Approximate values from a learned model for real and hypothetical materials:

compound	symmetry	system	theory	remark	result
Al2Li3SbTe2I2	I-4m2, #119	-	ML-DD-RSH-CAM with spin-orbit coupling	-	predicted band gap 2.60 eV
amorphous Ge45Sb8Se47	-	-	ML-r²SCAN+D3	a learned potential made the glass	formation energy -0.09 eV/atom
V2Cd4O9	P6_3/m, #176	Vac(Cd), growth conditions most conducive to defect formation	ML-r²SCAN with HSE06 band edges	further charges may be stable	formation energy with Fermi level in mid gap 2.22 eV
Al0.4375Ga0.5625Sb–ZnTe heterointerface (substrate: InAs0.1875P0.8125(001))	-	-	ML-HSE06 with spin–orbit coupling	this method failed a lab check	hole barrier from the first layer into the second 0.67 eV